# Estimates from a network trained on simulations

Within ML-DFT-r2SCAN, the (111) surface of BaY7Pt7Au8 (space group P4/nmm) is found to have a surface energy of 1.1 J/m2.

C9H16DyNaO9 (space group P-1, no. 2) was studied in ML-r2SCAN+rVV10, where its mean electron mass equals 6 m_e.

Within ML-r2SCAN+rVV10, TlGdSiSe4 (space group P2_1, no. 4) is found to have a predicted band gap of 2.2 eV.

Mg3W4Se4O4Cl6 (space group P1) was studied in ML-r2SCAN+rVV10, where its predicted band gap equals 1.5 eV.

Within ML-r2SCAN+rVV10, CsKTl2Te2 (space group F-43c) is found to have a predicted band gap of 1.8 eV.

the junction between InxGa1−xAs (x = 0.5625) and AlAs1−xSbx (x = 0.875) grown on In0.6875Al0.3125Sb(001) was studied in ML-HSE06 + spin-orbit coupling (remark: this method failed a lab check), where its hole barrier from the first layer into the second equals 0.2 eV.

Pd6SiB(110) (space group Pmc2_1, no. 26) was studied in ML-DFT-r2SCAN, where its surface energy equals 1.5 J/m2.

Within ML-DFT-r2SCAN, RhNi2B(122) (space group Pnma, no. 62) is found to have a surface energy of 2.3 J/m2.

Within ML-r2SCAN on a learned potential's paths, Ag diffusing interstitially in ZrAg3Si (space group Cmcm, no. 63) (path: the easiest) is found to have a migration barrier of 0.1 eV.

Within ML-r2SCAN with HSE06's shift, a-Ge39In11Sb32Se18 (remark: a learned potential made the glass; this method failed a lab check) is found to have a predicted Tauc gap of 0.3 eV.

Within ML-r2SCAN+rVV10, amorphous Zr56Al44 oxynitride with 49% N (remark: a learned potential made the glass) is found to have a density of 4.7 g/cm³.

Within ML-r2SCAN+rVV10 with HSE06 band edges, the cubic PdGa(100)/monoclinic In6S7(001) contact (remark: this method failed a lab check) is found to have an electron barrier of 0.2 eV.

K3UV2P6H2O24 (space group I-4, no. 82) was studied in ML-r2SCAN+U, where its energy of formation equals -2.5 eV/atom.

A dilute Ir dopant in Ta (space group P6_3/mmc, no. 194) was studied in ML-DFT-r2SCAN, where its heat of solution from its element equals -1.6 eV.

the orthorhombic SrRuO3(101)/tetragonal CaCrO4(101) contact was studied in ML-r2SCAN+rVV10 with HSE06 band edges (remark: this method failed a lab check), where its electron barrier equals 0.3 eV.

Within ML-r2SCAN+rVV10, K4Ge2Se5(001) (space group P-1, no. 2) is found to have a surface energy of 0.3 J/m2.